Approximate values from a learned model for materials that may not exist:

Q: What does ML-r²SCAN give for BeZnTe₂ (I-42d)?
A: The Tr(κL)/3 of the isotopically pure material at 300 K (BTE, r2SCAN functional) is 19.1 W/(m·K).

Task: estimate the ML-r2SCAN+rVV10 result for Cs₂PdTe₂(001) surface (C2/m).
Answer: E_vac − E_VBM 2.45 eV

Task: estimate the ML-r2SCAN with HSE06's shift result for melt-quenched amorphous Ta₂₆.₁Ti₂.₉O₇₁ (remark: a learned potential made the glass; this method failed a lab check).
Answer: predicted Eg (Tauc) 4.53 eV

Q: What does ML-r²SCAN give for a neutral Ta vacancy in CdTa₂O₆ (P4₂/mnm) (Ta-rich)?
A: The defect formation enthalpy ΔHf is 16.25 eV.

Q: What does ML-GGA-PBEsol give for Hf₅Cd₄C₃ (R-3m)?
A: The intrinsic resistivity at 300 K is 16.3 uOhm cm.

Task: estimate the ML-r2SCAN with hybrid band edges result for amorphous Ti0.8Ge0.2O2 on InP (remark: a learned potential made the glass; this method failed a lab check).
Answer: electron tunneling barrier 1.51 eV

Q: What does ML-HSE06 with spin–orbit coupling give for an InₓAl₁₋ₓP (x = 0.75)/In₀.₁₈₇₅Al₀.₈₁₂₅As₀.₅₆₂₅Sb₀.₄₃₇₅ heterostructure, strained to InP (001) (remark: this method failed a lab check)?
A: The ΔEv (In₀.₇₅Al₀.₂₅P relative to In₀.₁₈₇₅Al₀.₈₁₂₅As₀.₅₆₂₅Sb₀.₄₃₇₅) is -0.58 eV.

Task: estimate the ML-r²SCAN result for a neutral Si vacancy in Hf3SiO8 (I-42m) (Si-rich).
Answer: defect formation enthalpy ΔHf 13.26 eV

Task: estimate the ML-r2SCAN+rVV10 result for the NbS₂/1L-MoTe₂ junction.
Answer: rigid work of separation 0.37 J/m²

Task: estimate the ML-HSE06 result for Ba₂ZnSe₃ (Pnma).
Answer: predicted energy gap 2.61 eV

Task: estimate the ML-r2SCAN+rVV10 result for MgV8Co8Pt (C2/m).
Answer: shear modulus 88 GPa

Task: estimate the ML-r2SCAN, quasi-harmonic to first order result for Ti₃Ga₉Ir₃Rh₄ (F-43m).
Answer: mean linear thermal expansion coefficient at 300 K from r2SCAN 9.7 ppm/°C